At the ML-r²SCAN+rVV10 level, P31c Si3N4(10-10) grown on R-3 MgTiO3(0001) (remark: this method failed a lab check) shows a work of separation of 2.41 J/m². At the ML-r²SCAN+rVV10 level, Fm-3m LuS(100) grown on Fd-3m MgRh2O4(100) (remark: this method failed a lab check) shows a work of separation of 5.15 J/m².